a cubic PrPt2(100)/orthorhombic NdScO3(001) Schottky contact was studied in ML-r2SCAN+rVV10 with HSE06 band edges (remark: this method failed a lab check; 4f levels left out), where its electron barrier equals 2.7 eV.

Within ML-r2SCAN+rVV10, monolayer GaTe on HfTe2 is found to have a unrelaxed work of separation of 0.2 J/m².

The (100) surface of RbKSiSe3 (space group C2/m) (from the bulk band edges) was studied in ML-HSE06, where its ionization potential equals 4.8 eV.

RhSi on β-Ga2O3(001) was studied in ML-r2SCAN with HSE06 band edges (remark: this method failed a lab check), where its electron barrier equals 0.5 eV.

A neutral Be vacancy (V(Be)) in BeSi4O9 (space group Aem2) (at the Be-rich extreme) was studied in ML-r2SCAN, where its formation energy equals 10.3 eV.

TlLa3C (space group Pm-3m) was studied in ML-PBEsol, where its resistivity at 300 K equals 128 μΩ cm.

Within ML-r2SCAN, NCo4Ge2 (space group P42/mnm) is found to have a formation energy of 0.0 eV/atom.

Zr4Y2P3Se6 (space group Pmma) was studied in ML-vdW-DF3-opt2, where its formation energy equals -1.5 eV/atom.

Within ML-r2SCAN, Al11CdLaO19 (space group P63mc) (remark: without LO-TO splitting) is found to have a highest zone-center phonon of 886 cm-1.

The (210) surface of TlAlBr4 (space group Pnma) (from the bulk band edges) was studied in ML-HSE06, where its ionization potential equals 7.7 eV.

Ni9Li2Si3O16 (space group Cm) was studied in ML-r2SCAN, where its hole mass equals 4 m_e.

AgMgBa (space group P-62m) was studied in ML-r2SCAN, where its estimated band gap equals 0.0 eV.

Within ML-r2SCAN, the (110) surface of Au2ZnO4 (space group C2221) is found to have an ionization potential of 6.5 eV.

A H interstitial defect (H(i)) in CdGeAs2 (space group I-42d) was studied in ML-DD-RSH-CAM (remark: further charges may be stable), where its transition level above valence band (+1/0) equals 0.5 eV.

CaCd/a-HfO2, with 2 interfacial O atoms per nm² was studied in ML-r2SCAN (remark: a learned potential made the glass; this method failed a lab check), where its effective work function equals 3.4 eV.

Within ML-r2SCAN, largely disordered Pb3Ru/a-HfO2, with 2 interfacial O atoms per nm² (remark: a learned potential made the glass) is found to have a unrelaxed work of separation of 1.2 J/m².

Within ML-r2SCAN, PdGe deposited on InP(001) is found to have an interface energy of 0.7 J/m².

Within ML-r2SCAN+rVV10 with HSE06 band edges, a Sr vacancy (V(Sr)) in Sr3Ge2As4 (space group C2/c) (remark: further charges may be stable) is found to have a transition level above valence band (+1/0) of 0.2 eV.

Within ML-r2SCAN+rVV10 with HSE06 band edges, a cubic LaZn(100)/hexagonal LiNbO2(0001) Schottky contact (remark: this method failed a lab check) is found to have an electron barrier of 1.4 eV.

The (221) surface of Ta2NaKO6 (space group Fm-3m) was studied in ML-r2SCAN, where its surface energy equals 1.2 J/m2.

Within ML-r2SCAN, NbO deposited on Si(001), with segregated In is found to have an interface energy of 0.1 J/m².

Within ML-r2SCAN+U, the (111) surface of Nd3Ba3NaSi6O20 (space group Ama2) (remark: 4f levels left out) is found to have an ionization potential of 5.2 eV.

Within ML-r2SCAN+rVV10, monoclinic ZnSiO3(110) with a hexagonal MgB2(10-10) overlayer (remark: this method failed a lab check) is found to have a work of separation of 1.9 J/m².

MoKAsS (space group R3m) (T/K = 300) was studied in ML-r2SCAN+rVV10, where its isotopically pure lattice thermal conductivity equals 11 W/(m K).

The (111) surface of Co2Pa (space group Fd-3m) was studied in ML-r2SCAN, where its work function equals 3.4 eV.

non-crystalline Hf0.54Ta0.34Al0.12Ox was studied in ML-r2SCAN+rVV10 (remark: a learned potential made the glass), where its Young's modulus equals 129 GPa.

Within ML-r2SCAN, the (121) surface of ZnSiO3 (space group Pnma) is found to have a surface energy of 0.9 J/m2.

Within ML-HSE06, Mg3Ta2O8 (space group P-1) is found to have an estimated band gap of 6.0 eV.

Within ML-r2SCAN, SnHfSi4O12 (space group C2/c) (T/K = 300) is found to have an isotopically pure lattice thermal conductivity of 6 W/(m K).

The (10-11) surface of SnSi2P4 (space group R-3) was studied in ML-r2SCAN, where its ionization potential equals 5.3 eV.

Within ML-r2SCAN, NbBa2N3 (space group Cmce) is found to have a hole mass of 2.1 m_e.

Bi(0001) on CaO(110) was studied in ML-r2SCAN+rVV10 (remark: this method failed a lab check), where its work of separation equals 0.7 J/m².